Surrogate-model predictions

Formula, Space group, System, Method, Remark, Transition level above valence band (0/-1) [eV]
polar orthorhombic HfO2, "Pca21, no. 29", niobium-zirconium pair (NbHf–ZrHf), ML-HSE06, shallow levels aren't counted, 4.51